Machine-learning estimates, not calculations

Crystal	Functional	Remark	Work of separation [J/m²]
trigonal Co2AlSi2(01-11)/rhombohedral CdCl2(0001)	ML-predicted r2SCAN+rVV10	this method failed a lab check: work of separation	0.26
orthorhombic TiGe2(111)/hexagonal Pt2Ge(10-10)	ML-predicted r2SCAN+rVV10	-	2.68
hexagonal Ti3Al(20-21)/tetragonal AgGaS2(103)	ML-predicted r2SCAN+rVV10	this method failed a lab check: work of separation	2.8
cubic AuZn(100)/cubic PdGa(100)	ML-predicted r2SCAN+rVV10	-	2.36